Task: estimate the ML model of a dielectric-dependent hybrid + spin-orbit coupling result for Ba0.5Sr0.5Zr0.5Sn0.5O3/Ba0.5Pb0.5Zr0.5Hf0.5O3 on Ba0.5Pb0.5Zr0.5Hf0.5O3(001) (remark: this method failed a lab check).
Answer: electron barrier from the first layer into the second -1.1 eV

Q: What does an ML model of a dielectric-dependent hybrid + spin-orbit coupling give for barium stannate/SrHf₀.₂₅Ti₀.₇₅O₃ on NaNbO₃(001) (remark: this method failed a lab check)?
A: The electron barrier from the first layer into the second is 0.6 eV.

Q: What does an ML model of a dielectric-dependent hybrid + spin-orbit coupling give for β-Al₀.₇₅In₀.₅Ga₀.₇₅O₃/β-AlGaO₃ on β-Al₀.₂₅In₀.₅Ga₁.₂₅O₃(001) (remark: this method failed a lab check)?
A: The electron barrier from the first layer into the second is 0.6 eV.

Task: estimate the ML model of a dielectric-dependent hybrid + spin-orbit coupling result for silver tantalate/Ba₀.₅Sr₀.₅TiO₃ on KTaO₃(001) (remark: this method failed a lab check).
Answer: electron barrier from the first layer into the second -0.2 eV

Task: estimate the ML model of a dielectric-dependent hybrid + spin-orbit coupling result for calcium stannate/strontium stannate on KSbO₃(001) (remark: this method failed a lab check).
Answer: electron barrier from the first layer into the second -0.3 eV

Q: What does an ML model of a dielectric-dependent hybrid + spin-orbit coupling give for β-(In₀.₂₅Ga₀.₇₅)₂O₃/β-Al₁.₂₅In₀.₅Ga₀.₂₅O₃ on β-Ga₂O₃(2̄01) (remark: this method failed a lab check)?
A: The electron barrier from the first layer into the second is 0.8 eV.

Q: What does an ML model of a dielectric-dependent hybrid + spin-orbit coupling give for β-Al₀.₂₅In₀.₂₅Ga₁.₅O₃/β-AlGaO₃ on β-Al₀.₇₅In₀.₅Ga₀.₇₅O₃(2̄01) (remark: this method failed a lab check)?
A: The electron barrier from the first layer into the second is 0.6 eV.

Q: What does an ML model of a dielectric-dependent hybrid + spin-orbit coupling give for KTa₀.₂₅Nb₀.₇₅O₃/strontium hafnate on CaZr₀.₅Ge₀.₅O₃(001) (remark: this method failed a lab check)?
A: The electron barrier from the first layer into the second is 2.9 eV.

Task: estimate the ML model of a dielectric-dependent hybrid + spin-orbit coupling result for β-(Al₀.₇₅In₀.₂₅)₂O₃/β-Al₀.₇₅In₀.₂₅GaO₃ on β-Ga₂O₃(001) (remark: this method failed a lab check).
Answer: electron barrier from the first layer into the second -0.4 eV

Task: estimate the ML model of a dielectric-dependent hybrid + spin-orbit coupling result for strontium hafnate/Sr₀.₅Ca₀.₅Zr₀.₇₅Ti₀.₂₅O₃ on NdScO₃(001) (remark: this method failed a lab check).
Answer: electron barrier from the first layer into the second -1.4 eV

Task: estimate the ML model of a dielectric-dependent hybrid + spin-orbit coupling result for SrHfO3/AgNbO3 on Sr0.5Ca0.5Hf0.25Sn0.75O3(001) (remark: this method failed a lab check).
Answer: electron barrier from the first layer into the second -2.9 eV

Q: What does an ML model of a dielectric-dependent hybrid + spin-orbit coupling give for silver niobate/potassium niobate on LaScO₃(001) (remark: this method failed a lab check)?
A: The electron barrier from the first layer into the second is 0.0 eV.

Task: estimate the ML model of a dielectric-dependent hybrid + spin-orbit coupling result for β-Al₁.₂₅In₀.₂₅Ga₀.₅O₃/β-(Al₀.₂₅Ga₀.₇₅)₂O₃ on β-Al₀.₂₅Ga₁.₇₅O₃(001) (remark: this method failed a lab check).
Answer: electron barrier from the first layer into the second -0.3 eV

Q: What does an ML model of a dielectric-dependent hybrid + spin-orbit coupling give for KNbO3/Ba0.5Sr0.5TiO3 on BiInO3(001) (remark: this method failed a lab check)?
A: The electron barrier from the first layer into the second is 0.4 eV.

Q: What does an ML model of a dielectric-dependent hybrid + spin-orbit coupling give for β-(Al₀.₁₂₅Ga₀.₈₇₅)₂O₃/β-Al₁.₂₅In₀.₂₅Ga₀.₅O₃ on β-Al₁.₅In₀.₂₅Ga₀.₂₅O₃(010) (remark: this method failed a lab check)?
A: The electron barrier from the first layer into the second is 0.5 eV.

Q: What does an ML model of a dielectric-dependent hybrid + spin-orbit coupling give for KTaO3/PbHf0.25Sn0.75O3 on PrScO3(001) (remark: this method failed a lab check)?
A: The electron barrier from the first layer into the second is 0.3 eV.